Machine-learning estimates, not calculations

| Crystal | Functional | Remark | Ideal work of separation (W_sep) [J/m2] |
|---|---|---|---|
| I41/amd Sn(110) on Pnma InSbS3(001) | ML-estimated r2SCAN+rVV10 | this method failed a lab check: work of separation | 0.5 |
| MnGa(001)/ZrSi2(010) stack | ML-estimated r2SCAN+rVV10 | - | 3.7 |